According to ML-HSE06 hybrid DFT, C11H9N3O2 in P21, #4 has a predicted bandgap of 3.18 eV.